Machine-learning estimates, not calculations

Calculations on P63/mcm Y5Ge3(10-10) on P63mc KSnAs(10-10) with ML-r2SCAN+rVV10 (remark: this method failed a lab check: work of separation) yield a work of separation of 1.65 J/m².

Calculations on Pnma Ir3Si4(100) on P-4m2 AlInP2(001) [zincblende (100)] with ML-r2SCAN+rVV10 (remark: this method failed a lab check: work of separation) yield a work of separation of 2 J/m².

With ML-r2SCAN+rVV10, we obtain for a tetragonal AuI (001)/orthorhombic ThSe2 (100) stack a work of separation of 0.18 J/m².

Calculations on a L12 ScRh3 (100)/olivine-type Ca2GeO4 (010) stack with ML-r2SCAN+rVV10 (remark: this method failed a lab check: work of separation) yield a work of separation of 1.19 J/m².

Calculations on a face-centered cubic Ni (110)/monoclinic MoO2 (10-1) stack with ML-r2SCAN+rVV10 yield a work of separation of 1.89 J/m².

With ML-r2SCAN+rVV10, we obtain for an orthorhombic Ir2Si (100)/chalcopyrite CaGeN2 (001) stack (remark: this method failed a lab check: work of separation) a work of separation of 3.11 J/m².

With ML-r2SCAN+rVV10, we obtain for a hexagonal NdGa2 (10-11)/hexagonal TaB2 (10-12) stack a work of separation of 3.09 J/m².

Calculations on TiN (001) on C49-structured ZrSi2 (001) with ML-r2SCAN+rVV10 (remark: this method has passed no lab check, and failed one on pairs that react) yield a work of separation of 1.79 J/m².

Calculations on Pb (111) on B-terminated aluminium diboride-structured YB2 (0001) with ML-r2SCAN+rVV10 (remark: this method has passed no lab check, and failed one on pairs that react) yield a work of separation of 2.25 J/m².

Calculations on a cubic CdSe (110)/cubic SrZrO3 (110) stack with ML-r2SCAN+rVV10 yield a work of separation of 1.07 J/m².

With ML-r2SCAN+rVV10, we obtain for an orthorhombic La3TaO7 (100)/kesterite Cu2ZnSnS4 (001) stack a work of separation of 1.78 J/m².

With ML-r2SCAN+rVV10, we obtain for a cubic ScAl3 (100)/tetragonal MgSiAs2 (001) stack (remark: this method failed a lab check: work of separation) a work of separation of 1.81 J/m².

With ML-r2SCAN+rVV10, we obtain for a Td-WTe2 (001)/cubic ZrO2 (111) stack (remark: this method failed a lab check: work of separation) a work of separation of 0.43 J/m².

Calculations on a hexagonal NbSe2 (0001)/cubic VN (100) stack with ML-r2SCAN+rVV10 yield a work of separation of 1.32 J/m².

Calculations on Pa-3 PdSb2(111) on P-3m1 SrMg2Sb2(0001) with ML-r2SCAN+rVV10 (remark: this method failed a lab check: work of separation) yield a work of separation of 1.58 J/m².

Calculations on Sc (0001) on tugarinovite-structured MoO2 (−101) with ML-r2SCAN+rVV10 (remark: this method has passed no lab check, and failed one on pairs that react) yield a work of separation of 3.96 J/m².

Calculations on a cubic ZrMo2 (100)/hexagonal LiPd (10-10) stack with ML-r2SCAN+rVV10 yield a work of separation of 3.59 J/m².

Calculations on a rhombohedral AgScO2 (01-12)/cubic K2SiF6 (111) stack with ML-r2SCAN+rVV10 yield a work of separation of 0.37 J/m².

Calculations on a tetragonal AlInP2 (001) [zincblende (100)]/tetragonal ZnP2 (001) stack with ML-r2SCAN+rVV10 yield a work of separation of 0.84 J/m².

With ML-r2SCAN+rVV10, we obtain for a cubic PtAl (100)/δ-Ni2Si (101) stack a work of separation of 3.11 J/m².

With ML-r2SCAN+rVV10, we obtain for P-6m2 NbN(10-11) on I41/amd TiO2(101) (remark: this method failed a lab check: work of separation) a work of separation of 2.45 J/m².

With ML-r2SCAN+rVV10, we obtain for a hexagonal BaAg5 (0001)/ferroelectric orthorhombic ZrO2 (210) stack (remark: this method failed a lab check: work of separation) a work of separation of 1.4 J/m².

With ML-r2SCAN+rVV10, we obtain for a cubic ZrC (100)/cubic SrS (100) stack (remark: this method failed a lab check: work of separation) a work of separation of 0.61 J/m².

With ML-r2SCAN+rVV10, we obtain for an orthorhombic V2C (010)/orthorhombic YAlO3 (110) stack (remark: this method failed a lab check: work of separation) a work of separation of 2.53 J/m².